Estimated by a model fitted to DFT

ML-predicted HSE06 run on wurtzite AlN, Cl_i-H_i pair finished: equilibrium binding energy at the valence band's top = -0.04 eV